Ba solute in Ta at 450 K by ML-r2SCAN => free energy of segregation to grain boundaries -1.71 eV
Pd2Ga on 3C-SiC(001) by ML-r2SCAN with HSE06 band edges (remark: this method failed a lab check) => electron barrier 0.76 eV